Estimated by a model fitted to DFT

ErMg(111)/PtGe2(101) by ML-estimated r2SCAN+rVV10 -> separation work 3.11 J m⁻²
NdGa2(0001)/Ba2MgWO6(111) by ML-estimated r2SCAN+rVV10 (remark: this method failed a lab check: work of separation) -> separation work 1.9 J m⁻²
V2C(110)/Ta3Al2C(110) by ML-estimated r2SCAN+rVV10 -> separation work 5.19 J m⁻²
Ru(0001) deposited on HfSi2(101) (C49 type) by ML-estimated r2SCAN+rVV10 (remark: this method has passed no lab check, and failed one on pairs that react) -> ideal work of separation (W_sep) 4.31 J m⁻²
TaSb2(20-1)/Ta(100) by ML-estimated r2SCAN+rVV10 -> separation work 2.79 J m⁻²
ZrGe2(010)/Ag(100) by ML-estimated r2SCAN+rVV10 -> separation work 2.25 J m⁻²
Pbcn Mo2C(101) on Fm-3m LiI(110) by ML-estimated r2SCAN+rVV10 (remark: this method failed a lab check: work of separation) -> separation work 1.03 J m⁻²
I4/mcm TiSb2(110) on C2/c Nb2O5(100) by ML-estimated r2SCAN+rVV10 (remark: this method failed a lab check: work of separation) -> separation work 1.07 J m⁻²
TiN(100)/Sn(110) by ML-estimated r2SCAN+rVV10 -> separation work 1.02 J m⁻²
InSbS3(001)/BaGeO3(001) by ML-estimated r2SCAN+rVV10 -> separation work 0.38 J m⁻²
AgLaOS(001)/CsPbCl3(100) by ML-estimated r2SCAN+rVV10 -> separation work 0.85 J m⁻²
Pm-3m VIr3(110) on P-3m1 TiTe2(0001) by ML-estimated r2SCAN+rVV10 -> separation work 1.89 J m⁻²
Pm-3m PrMg(100) on Pm-3m ThTe(111) by ML-estimated r2SCAN+rVV10 -> separation work 1.71 J m⁻²
RuAl(110) deposited on MoO2(−101) (tugarinovite type) by ML-estimated r2SCAN+rVV10 (remark: this method has passed no lab check, and failed one on pairs that react) -> ideal work of separation (W_sep) 1.92 J m⁻²
P-6m2 MoP(0001) on C2/m TaSb2(10-1) by ML-estimated r2SCAN+rVV10 -> separation work 2.74 J m⁻²
Fm-3m VN(100) on R-3m Ba3V2O8(0001) by ML-estimated r2SCAN+rVV10 (remark: this method failed a lab check: work of separation) -> separation work 0.39 J m⁻²
Pt2Ge3(100)/tetragonal GeO2(110) by ML-estimated r2SCAN+rVV10 (remark: this method failed a lab check: work of separation) -> separation work 1.27 J m⁻²
Ga(010) deposited on LiYF4(112) (scheelite type) by ML-estimated r2SCAN+rVV10 (remark: this method failed a lab check: a work of adhesion's change between two substrates) -> ideal work of separation (W_sep) 0.3 J m⁻²
Re(0001) deposited on LaAlO3(11−20) (rhombohedral perovskite type) by ML-estimated r2SCAN+rVV10 (remark: this method failed a lab check: a work of adhesion's change between two substrates) -> ideal work of separation (W_sep) 1.48 J m⁻²
P6/mmm TiB2(0001) on Cmcm SrSn(001) by ML-estimated r2SCAN+rVV10 -> separation work 2.17 J m⁻²
ZrTe5(010)/Th3N4(0001) by ML-estimated r2SCAN+rVV10 (remark: this method failed a lab check: work of separation) -> separation work 0.46 J m⁻²
R-3m LiPb(10-11) on P-1 HfZrO4(001) [baddeleyite (001)] by ML-estimated r2SCAN+rVV10 (remark: this method failed a lab check: work of separation) -> separation work 1.51 J m⁻²
SmRh(110)/YTaO4(001) by ML-estimated r2SCAN+rVV10 (remark: this method failed a lab check: work of separation) -> separation work 1.64 J m⁻²
HoTl(100)/Cu(100) by ML-estimated r2SCAN+rVV10 -> separation work 2.88 J m⁻²